However they are worded, all statements below give machine-learned estimates of the named method's results, not calculations or measurements. Some random noise has been added.

At the ML-estimated HSE06 level, the neutral binding energy (referenced to the two isolated neutral defects, positive if pairing is favoured) for a defect pair in α-quartz SiO2 with Na at a site normally held by Si next to the Cu_i defect is about 8.83 eV.
Modelling one Ba atom in place of a host Ge atom in the first coordination shell of the Ni_Ge substitutional defect in GeO2 (P42/mnm) with ML-estimated HSE06, one finds that the neutral binding energy (referenced to the two isolated neutral defects, positive if pairing is favoured) is 0.64 eV.
Checked the ML-estimated HSE06 binding energy (drop in energy from two distant neutral defects to one neutral pair) for C at a site normally held by Mo and one Fe atom in place of a host Te atom side by side in monolayer MoTe2 and got 2.41 eV.
ML-estimated HSE06 puts the binding energy (energy released when two neutral defects form a neutral pair) for Y2O3 (Ia-3) containing the Hf_Y substitutional defect and substitutional H on the O site as nearest neighbours at 2.2 eV.
For the nearest-neighbour configuration of a single As vacancy and the O-on-As substitution in BAs (F-43m), the binding energy (energy released when two neutral defects form a neutral pair) expected from ML-estimated HSE06 is 1.2 eV.
In this work, the pairwise binding energy for a defect pair in rhombohedral LaAlO3 with the Cl_i defect next to a vacant La site (remark: all defects neutral) at the ML-estimated HSE06 level is 4.60 eV.
At the ML-estimated HSE06 level, the neutral complex binding energy for the 1NN complex of substitutional Pd on the Ge site with Br substituting for O in GeO2 (P42/mnm) is 3.7 eV.
With ML-estimated HSE06, the complex binding energy (sum of the two neutral formation energies minus that of the neutral pair) for the 1NN complex of one C atom in place of a host O atom with W on the Y sublattice in bixbyite Y2O3 is about 3.3 eV.
